Estimates for ideal, clean interfaces

With ML-r²SCAN+rVV10, we obtain for the YGe3(010)/PtGe2(110) interface a work of separation of 2.3 J/m².